Calculated results with some random noise added

| Crystal | Space group | Case | Theory | Remark | Result |
|---|---|---|---|---|---|
| ZrO2 | P42/nmc | Zn migration by the interstitial mechanism, tetragonal, charge 0 | approximate r2SCAN meta-GGA | The r2SCAN search in the smaller supercell gave a path whose top lies 0.3 eV above this path's highest saddle in that same cell; With this defect the whole of the smaller supercell can distort from the tetragonal structure, and fall in r2SCAN by 1.5 eV; The lowest form's or the saddle's largest moves, in the smaller cell and then in HSE06, add up to over 0.8 Å, so HSE06's value is less sure | migration barrier (within the (0 0 1) plane) 1.33 eV |
| β-Ga2O3 | - | vacancy-assisted diffusion of substitutional scandium on gallium sites, -3 charge state | approximate r2SCAN meta-GGA | r2SCAN's barrier changed by -0.47 eV from the smaller supercell to the larger, so it may not be converged in the cell's size | migration barrier (along [0 1 0]) 1.72 eV |
| anatase TiO2 | - | Si_i diffusion, +4 charge state | approximate HSE06 hybrid DFT | - | migration barrier (in all three dimensions) 1.74 eV |
| fcc Ag | - | O_i diffusion | approximate r2SCAN meta-GGA | - | migration barrier (in all three dimensions) 0.53 eV |
| ZnSe | F-43m | Au migration by the interstitial mechanism, zinc-blende, charge +1 | approximate r2SCAN meta-GGA | - | migration barrier (in all three dimensions) 0.07 eV |
| zinc-blende GaP | - | vacancy-assisted diffusion of substitutional indium on gallium sites, -3 charge state | approximate r2SCAN meta-GGA | The r2SCAN search in 216 sites also met a path whose top is at only about 2.1 eV | migration barrier (in all three dimensions) 2.16 eV |
| Al2O3 | R-3c | Zr migration by the interstitial mechanism, corundum, charge +2 | approximate r2SCAN meta-GGA | - | migration barrier (along [0 0 1]) 2.76 eV |
| hexagonal BN | - | Sb_i diffusion, +1 charge state, unpaired electrons: 2 | approximate r2SCAN meta-GGA | - | migration barrier (within the (0 0 1) plane) 0.11 eV |
| ordered crystalline InGaZnO4 | - | Be_i diffusion, +2 charge state | approximate r2SCAN meta-GGA | - | migration barrier (along [0 1 0]) 1.21 eV |
| MgO | Fm-3m | S migration by the interstitial mechanism, rock-salt, charge 0 | approximate r2SCAN meta-GGA | - | migration barrier (in all three dimensions) 1.09 eV |
| wurtzite BeO | - | vacancy-assisted diffusion of substitutional magnesium on beryllium sites, -2 charge state | approximate r2SCAN meta-GGA | - | migration barrier (within the (0 0 1) plane) 2.29 eV |